Estimates for ideal, clean interfaces

With ML-predicted r2SCAN+rVV10, we obtain for the Ag(111)/WB(110) (α-MoB structure) interface (remark: this method has passed no lab check, and failed one on pairs that react) a work of separation of 2.2 J/m². Calculations on R-3 La4Ti3O12(01-12) covered by Fm-3m Pt(111) with ML-predicted r2SCAN+rVV10 (remark: this method failed a lab check: work of separation) yield a work of separation of 1.28 J/m². Calculations on Fm-3m ScB12(110) covered by Pm-3m VTc(110) with ML-predicted r2SCAN+rVV10 yield a work of separation of 5.43 J/m². Calculations on I4/mcm Ir3Si(101) covered by P4/mcc NbTe4(111) with ML-predicted r2SCAN+rVV10 yield a work of separation of 2.23 J/m². With ML-predicted r2SCAN+rVV10, we obtain for Pnma ThSe2(001) covered by I4/mmm Dy2O2Te(101) a work of separation of 0.96 J/m². Calculations on Pnma NiSi(011) on Fm-3m DyH2(111) with ML-predicted r2SCAN+rVV10 yield a work of separation of 2.3 J/m². With ML-predicted r2SCAN+rVV10, we obtain for R-3m Bi2Te2Se(0001) covered by I4/mmm Ca4P2O(001) a work of separation of 0.46 J/m². With ML-predicted r2SCAN+rVV10, we obtain for the CuPd(110)/Ta-terminated Ta2AlC(0001) (211 MAX structure) interface (remark: this method has passed no lab check, and failed one on pairs that react) a work of separation of 4.82 J/m². Calculations on Pnma SrRuO3(010) covered by Pm-3m ScRh3(100) with ML-predicted r2SCAN+rVV10 yield a work of separation of 4.21 J/m². With ML-predicted r2SCAN+rVV10, we obtain for P6/mmm HfB2(10-11) covered by Fm-3m Rh2P(110) a work of separation of 3.43 J/m². With ML-predicted r2SCAN+rVV10, we obtain for Cmce KO(111) covered by P63/mmc Ti2GaC(0001) (remark: this method failed a lab check: work of separation) a work of separation of 0.48 J/m². With ML-predicted r2SCAN+rVV10, we obtain for P-6m2 NbN(10-10) on R-3m KTbS2(10-14) (remark: this method failed a lab check: work of separation) a work of separation of 0.69 J/m². With ML-predicted r2SCAN+rVV10, we obtain for Pm-3m NbRh3(110) on C2/m Ti8Se3(001) a work of separation of 4.25 J/m². With ML-predicted r2SCAN+rVV10, we obtain for P63/mmc Ti(10-11) on I4/mmm MoSi2(110) a work of separation of 4.45 J/m². Calculations on R-3m Ti5Al2C3(0001) covered by Im-3m Li(111) with ML-predicted r2SCAN+rVV10 yield a work of separation of 1.91 J/m². Calculations on P-6m2 LiPd(10-10) covered by Fm-3m TiN(100) with ML-predicted r2SCAN+rVV10 yield a work of separation of 1.96 J/m².